ML estimates for known or invented materials

With ML-HSE06, we obtain for strontium manganese palladium arsenide (Sr2MnPd3As4) (space group P-4m2) a predicted energy gap of 0.00 eV.
With ML-HSE06, we obtain for nickel monoselenide (space group R-3m) a predicted energy gap of 0.00 eV.
With ML-HSE06, we obtain for CsKTeO4 (space group I-4) a predicted energy gap of 4.85 eV.
Calculations on ordered CsHg0.5Mg1.5F6 (space group P4/mmm) with ML-HSE06 yield a predicted energy gap of 0.81 eV.
With ML-HSE06, we obtain for Ba10Ge2Sb5SnTe9 (space group P-42c) a predicted energy gap of 0.00 eV.
With ML-HSE06, we obtain for strontium neptunium hafnium nitride (Sr3NpHf2N6) (space group C2/m) a predicted energy gap of 0.88 eV.
Calculations on C20H22AuF6N2O6Sb (space group P-1) with ML-HSE06 yield a predicted energy gap of 3.83 eV.
With ML-HSE06, we obtain for Sr3Mg2Cu2As4 (space group P-3m1) a predicted energy gap of 0.97 eV.
With ML-DD-RSH-CAM with spin-orbit coupling, we obtain for HgGaAsS (space group Pmn21) a predicted energy gap of 0.93 eV.
Calculations on Sr2ZrSe4 (space group P21/m) with ML-HSE06 yield a predicted energy gap of 2.70 eV.
With ML-HSE06, we obtain for SmReO4(ZrO3) (space group P21/c) (remark: 4f levels left out) a predicted energy gap of 4.32 eV.
With ML-HSE06, we obtain for Rb2Ta2WTeO12 (space group C2/m) a predicted energy gap of 4.25 eV.
Calculations on radium strontium zirconium oxide (RaSr3Zr4O12) (space group P4/mmm) with ML-HSE06 yield a predicted energy gap of 4.81 eV.
With ML-HSE06, we obtain for NaLaGeO4 (space group Pnma) a predicted energy gap of 5.46 eV.
With ML-DD-r2SCANH with spin-orbit coupling, we obtain for CO3Tl (space group Pnma) a predicted energy gap of 4.68 eV.
Calculations on tin palladium selenide (SnPdSe3) (space group R-3) with ML-HSE06 yield a predicted energy gap of 0.36 eV.
With ML-HSE06, we obtain for strontium copper oxide (Sr3Cu2O4) (space group P4/mmm) a predicted energy gap of 2.97 eV.
Calculations on the Mo-Ni-Ru compound MoNi4Ru (space group C2/m) with ML-HSE06 yield a predicted energy gap of 0.00 eV.
With ML-HSE06, we obtain for C13H13NOS (space group P2_1) a predicted energy gap of 3.97 eV.
Calculations on C13H15GaN2 (space group P-1) with ML-HSE06 yield a predicted energy gap of 3.48 eV.
With ML-HSE06, we obtain for Na3S4Se4TaZn4 (space group P-4) a predicted energy gap of 2.44 eV.
Calculations on lutetium vanadium oxide (Lu2V2O7) (space group Fd-3m) with ML-HSE06 yield a predicted energy gap of 2.11 eV.
Calculations on Ag24P7Se32Ta (space group Cm) with ML-GW (G0W0@r2SCAN) yield a predicted energy gap of 1.45 eV.
With ML-HSE06, we obtain for lithium indium telluride (LiInTe) (space group R-3m) a predicted energy gap of 0.57 eV.
Calculations on scandium titanium palladium nitride (Sc3Ti6PdN7) (space group Pmm2) with ML-HSE06 yield a predicted energy gap of 0.00 eV.
Calculations on As15H15Ti (space group P63/m) with ML-HSE06 yield a predicted energy gap of 2.12 eV.
With ML-DD-RSH-CAM with spin-orbit coupling, we obtain for ordered Mg0.5Zn0.5S (space group P4_12_12) a predicted energy gap of 4.77 eV.
Calculations on CsAg2I3 (space group Pnma) with ML-PBE0 yield a predicted energy gap of 3.93 eV.
With ML-HSE06, we obtain for Er3H2N3OSi (space group Cmc2_1) (remark: 4f levels left out) a predicted energy gap of 3.21 eV.
Calculations on silver manganese bromide (Ag6Mn3Br14) (space group Pca2_1) with ML-HSE06 yield a predicted energy gap of 0.00 eV.
Calculations on AsCsIn2Mg2O7 (space group Pca2_1) with ML-GW (G0W0@r2SCAN) yield a predicted energy gap of 4.44 eV.
With ML-HSE06, we obtain for YHf2ZrN4 (space group P63/mmc) a predicted energy gap of 0.00 eV.